Estimated by a model fitted to DFT

ML-HSE06 predicts that a Co_i interstitial beside O in place of one As atom in zinc-blende GaAs has a binding energy of the complex formed via O_As(+1) + Co_i(+1) → O_As–Co_i(+2) of -0.11 eV.
ML-predicted HSE06 gives the 1NN complex of Y at a site normally held by Si with N occupying one O site in α-quartz SiO2 (remark: shallow levels aren't counted) a ε(+2/+1) measured down from the conduction band edge of 6.45 eV.
estimated HSE06 predicts that a complex of a Li_C substitution and an extra, interstitial Co atom in cubic diamond (C) (remark: shallow levels aren't counted) has a 0/-1 ionization level above the VBM of 2.32 eV.
ML-r2SCAN gives migration of interstitial Co in SiC in F-43m (3C, charge 0) a migration barrier of 1.79 eV.
ML-estimated HSE06 gives a nearest-neighbor pair of substitutional Si on the W sublattice and substitutional Cl on the S sublattice in 2H-WS2 in P63/mmc a E_B (neutral) of 1.76 eV.
ML-r2SCAN gives interstitial Mo diffusion in ZnSe in F-43m (zinc-blende, charge +2) an activation energy for migration of 0.96 eV.
estimated HSE06 gives a vacant Si site adjacent to Hf on the Si sublattice in β-Si3N4 (remark: shallow levels aren't counted) a position of the -2/-3 level above the VBM of 3.12 eV.
ML-HSE06 gives a Mg_La substitution next to zirconium on the lanthanum site in hexagonal La2O3 (remark: shallow levels aren't counted) a +2/0 charge-state transition energy above the VBM of 0.74 eV.